two-layer Nb2AgS4 slab | ML-r2SCAN+rVV10 (remark: this method failed a lab check) | interlayer separation energy 0.406 J m⁻²
Zn2In2Se5 (Pmm2, orthorhombic) | ML-r2SCAN and r2SCAN+rVV10 | high-frequency relative permittivity 7.02